Learned estimates of DFT results for possibly hypothetical materials:

[ML-HSE06 with spin–orbit coupling] In0.1875Ga0.8125Sb/Al0.875Ga0.125As on GaP(001) (remark: this method failed a lab check): CBO (Al0.875Ga0.125As relative to In0.1875Ga0.8125Sb) = 0.13 eV
[ML-HSE06 with spin–orbit coupling] GaSb0.6875As0.3125/In0.5Al0.25Ga0.25P heterojunction, (001) orientation, at the in-plane lattice constant of GaAs (remark: this method failed a lab check): CBO (In0.5Al0.25Ga0.25P relative to GaAs0.3125Sb0.6875) = 0.10 eV
[ML-HSE06 with spin–orbit coupling] Al0.5In0.5As/GaAs heterojunction, (001) orientation, at the in-plane lattice constant of GaAs (remark: this method failed a lab check): CBO (GaAs relative to In0.5Al0.5As) = -0.11 eV
[ML-HSE06 with spin–orbit coupling] Ge0.96875Si0.03125/Ge0.59375Si0.40625 heterojunction, (001) orientation, at the in-plane lattice constant of Ge (remark: this method failed a lab check): CBO (Si0.40625Ge0.59375 relative to Si0.03125Ge0.96875) = -0.26 eV
[ML-HSE06 with spin–orbit coupling] Ga0.8125In0.1875N/Ga0.875Al0.125N heterojunction, (0001) orientation, at the in-plane lattice constant of GaN (remark: this method failed a lab check): CBO (Al0.125Ga0.875N relative to In0.1875Ga0.8125N) = 0.67 eV
[ML-HSE06 with spin–orbit coupling] GaP0.1875As0.8125/InP0.6875As0.3125 heterojunction, (001) orientation, at the in-plane lattice constant of GaAs (remark: this method failed a lab check): CBO (InAs0.3125P0.6875 relative to GaAs0.8125P0.1875) = -0.38 eV
[ML-HSE06 with spin–orbit coupling] GaSb0.6875As0.3125/ZnTe0.125Se0.875 heterojunction, (001) orientation, at the in-plane lattice constant of InAs0.5P0.5 (remark: this method failed a lab check): CBO (ZnSe0.875Te0.125 relative to GaAs0.3125Sb0.6875) = 0.06 eV
[ML-HSE06 with spin–orbit coupling] InAs/Zn0.875Cd0.125S0.25Se0.75 heterojunction, (110) orientation, at the in-plane lattice constant of In0.5625Ga0.4375As (remark: this method failed a lab check): CBO (Zn0.875Cd0.125S0.25Se0.75 relative to InAs) = 0.39 eV